crystal & space group & case & theory & remark & result \\
\hline
amorphous SiO$_{2}$/HfO$_{2}$ interface modified by an oxide layer of 50 at.% P and 50 at.% Mo on a cation basis & - & - & ML-r2SCAN meta-GGA & a learned potential made the glass; this method failed a lab check; the HfO2 is largely crystalline & threshold shift -0.36 V \\
Ba$_{5}$Te$_{4}$Se & Immm, #71 & (011) surface plane & ML-r2SCAN meta-GGA & - & ionization potential 4.5 eV \\